formula, method, interfacial energy [J/m2]
ScRh on a GaP(110) substrate, ML-DFT-r2SCAN, 0.4
Pt2Si on an In2AsP(110) substrate, ML-DFT-r2SCAN, 0.7
CuSe2 on InAlAs2(001), ML-DFT-r2SCAN, 0.0
SnP3 on an InGaP2(001) substrate, ML-DFT-r2SCAN, 0.5
Pt on a Ga2AsP(110) substrate, ML-DFT-r2SCAN, -1.1
YIr on CdS(0001), ML-DFT-r2SCAN, -1.1
MoN on a BAs(001) substrate, ML-DFT-r2SCAN, -2.5
ScPd on a CdSe(0001) substrate, ML-DFT-r2SCAN, -0.7